A machine-learned model estimated all of the following values to approximate the stated functional; they are not calculations or measurements. Some random noise has been added.

If ML-estimated HSE06 is used for 1L-MoTe2 with substitutional C on the Mo site sitting right next to an extra Au atom on the monolayer, the resulting binding energy (separated minus paired, all defects neutral) is 1.93 eV.
Applied to substitutional P at the interface between NbAu2 and Si (111) (remark: an idealized interface), ML-estimated r2SCAN gives the segregation energy (minimum dopant energy over interface sites minus its energy within the semiconductor) as -0.8 eV.
ML-estimated r2SCAN work of separation for an interface holding 11.5 atoms/nm² of Al between Pt (111) and RuO2 (100) (remark: not checked against measurements): about 3.3 J/m².
Using ML-estimated r²SCAN+rVV10, we find that the relaxed interfacial work of separation for Pd (001) in contact with baddeleyite-type ZrO2 (-111) across an interface containing 3.4e14 atoms/cm² of P (remark: this method failed a lab check: a work of adhesion's change between two substrates) is 1.0 J/m².
System: Cu (111) on NaTaO3 (010) with a sheet density of 5.6e14 F atoms per cm² trapped beneath the film (remark: not checked against measurements); functional: ML-estimated r2SCAN; relaxed work of separation (impurity left on the energetically preferred surface): 0.6 J/m².
According to ML-estimated r2SCAN, the bulk-to-interface segregation energy for an interstitial B atom placed at the LaGa2 (relaxed from COD 8101139)-on-Ge (001) interface (remark: an idealized interface) equals about -2.7 eV.
ML-estimated HSE06 predicts the interstitial trapping energy (energy before capture minus energy after, neutral charge states throughout) for the Mn interstitial added to the vacancy-dopant cluster Be3V in diamond-cubic germanium (Fd3̄m) to be 2.11 eV.
For the total cluster binding energy for a dopant-vacancy complex of composition As3AlV in diamond cubic Si (Fd-3m) (remark: all defects neutral), the ML-estimated HSE06 value is 6.26 eV.
The ML-estimated HSE06 number for the binding energy (positive if they attract) (between neutral defects) of Mn in an interstitial position paired with a F-on-O substitution in cubic yttrium sesquioxide (Ia-3) is -0.3 eV.
ML-estimated HSE06 predicts the binding energy (isolated defects minus complex) for neutral defects for Na on Si's site next to Nb on Si's site in diamond cubic Si (Fd-3m) to be 3.0 eV.
Evaluating the total vacancy-dopant binding energy for the dopant-decorated vacancy InBi3V in Ge (remark: all defects neutral) with ML-estimated HSE06 gives 5.4 eV.
The table lists the ML-estimated r2SCAN bulk-to-interface segregation energy for substitutional Ge on the Si site at the junction of ScNi2Ga and Si (110) (remark: an idealized interface) as 0.1 eV.
Checked the ML-estimated HSE06 E_bind (isolated defects minus complex) for neutral defects for Sb on Mg's site next to Zn on Mg's site in MgO (Fm-3m) and got about 1.16 eV.
Property: relaxed work of separation (impurity left on the energetically preferred surface); system: Mg (0001) on B-terminated ScB2 (11-21) with 7.2 Cl atoms per square nanometre where the two meet (remark: not checked against measurements); ML-estimated r2SCAN value: about 1.86 J/m².
When the W_{i}–Ni_{Si} center in zinc-blende SiGe (an ordered alloy) is treated with ML-estimated HSE06, the E_b (neutral defects, positive means attraction) is 1.96 eV.
The value we adopt for the ML-estimated r2SCAN interface segregation energy (referenced to the dopant inside the semiconductor, negative if the best interface site attracts it) of one Zn atom in place of a host Si atom at the buried interface of a-Ta0.7La0.3O2.2-covered Si (001) (remark: an idealized interface; a learned potential made the glass) is 0.2 eV.
For the ZrGe2 (C49)/SiGe (001) heterointerface hosting P on the Si sublattice (remark: an idealized interface), the ML-estimated r2SCAN dopant segregation energy (positive if the dopant prefers the semiconductor interior to every interface site) is about -0.07 eV.
What does ML-estimated r2SCAN give for the minimum segregation energy (interface minus semiconductor interior, at the most favourable site) of an interface between LaSe (relaxed from COD 1539378) and Si (111) containing interstitial N (remark: an idealized interface)? about -2.93 eV.
